According to ML-r2SCAN with HSE06's shift, tungsten hafnium silicon titanium oxide glass (W₀.₄₃Hf₀.₃₈Si₀.₁₄Ti₀.₀₅O₂.₄₃) (remark: a learned potential made the glass; this method failed a lab check) has an estimated band gap energy by the Tauc method of 4.22 eV. At the ML-HSE06 level, Y2In2Se [R-3m] shows an estimated band gap Eg of 0.00 eV. At the ML-r2SCAN level, the (101) surface of NdCoGaH [Imma] shows an electron work function of 3.61 eV. At the ML-r2SCAN level, the interface between TiZn₃ and Si(111) shows an interfacial energy of 0.55 J/m². At the ML-r2SCAN+D4 level, the (0001) surface of SnS2 [P63/mmc] shows a VBM depth below vacuum of 6.95 eV. According to ML-r2SCAN and r2SCAN+rVV10, CuS₂Sc [C2/m] has an εs of 16.3. According to ML-r2SCAN+rVV10, the (311) facet of CrNaP₂S₆ [Fdd2] has a surface energy per unit area of 0.40 J/m². At the ML-r2SCAN level, the (001) facet of CuGe₄Ni₃ [C2/m] shows a surface energy per unit area of 1.27 J/m². At the ML-r2SCAN+rVV10 level, AuMo₆Te₆ [C2] shows a formation enthalpy of -0.21 eV/atom. At the ML-r2SCAN level, amorphous S44As56 (remark: a learned potential made the glass) shows a zero-frequency dielectric constant of 9.9. At the ML-r2SCAN+rVV10 level, Bi₂MgSe₄ [P4₁22] (temperature: 300) shows a κL (avg., isotopically pure, 300 K, r2SCAN-BTE) of 1.22 W/(m K). At the ML-r2SCAN level, the dilute limit of Sr doping in copper shows a solution energy relative to the elemental solute of 2.96 eV. At the ML-r2SCAN level, Ba/Mn site exchange in barium manganese tetrafluoride [I4/mcm] (charge: 0) shows a ΔE for site exchange of a nearby atom pair of 1.26 eV. According to ML-r2SCAN+rVV10, SiB₂.₁₂₅ glass (1.990 g/cc) (remark: a learned potential made the glass) has a formation energy of 0.36 eV/atom. At the ML-r2SCAN0 level, Na₂Nd₂O₆Pt [C2] (remark: 4f levels left out) shows an estimated band gap Eg of 4.92 eV. According to ML-r2SCAN+rVV10, lithium zirconium oxide glass (Li₀.₆₃Zr₀.₃₇O₁.₀₅₅) (remark: a learned potential made the glass) has a material density of 4.01 g/cm3. At the ML-r2SCAN and r2SCAN+rVV10 level, Ag₂PtS₄Zn [P2₁/c] shows an εs of 13.3. According to an ML model of a dielectric-dependent hybrid+SOC, the junction between LaIn₀.₂₅Sc₀.₇₅O₃ and KNb₀.₂₅Ta₀.₇₅O₃ on NdScO₃(001) (remark: this method failed a lab check) has a barrier height for electrons going from LaSc₀.₇₅In₀.₂₅O₃ to KTa₀.₇₅Nb₀.₂₅O₃ of -3.05 eV. At the ML-r2SCAN+rVV10 level, the (105) surface of Ni2Zn [I4/mmm] shows a surface energy per unit area of 2.26 J/m². At the ML-HSE06+SOC level, In0.4375Ga0.5625Sb/In0.6875Al0.3125As0.1875Sb0.8125 on In0.25Al0.75Sb(110) (remark: this method failed a lab check) shows a barrier height for electrons going from In₀.₄₃₇₅Ga₀.₅₆₂₅Sb to In₀.₆₈₇₅Al₀.₃₁₂₅As₀.₁₈₇₅Sb₀.₈₁₂₅ of 0.14 eV. According to ML-r2SCAN, La3Mn6Al2Fe3Si4 [P4/mmm] has a formation enthalpy of -0.36 eV/atom. According to ML-GW (G₀W₀@r2SCAN), Gd₄Li₂O₁₈Ru₄Sr [C2/c] has an estimated band gap Eg of 1.88 eV. According to ML-r2SCAN, Al₃CaO₉ScTi [P2₁/m] has an estimated band gap Eg of 3.64 eV. At the ML-r2SCAN level, the (010) facet of Al₂BiInSb₂ [Pm] shows a surface energy per unit area of 0.48 J/m².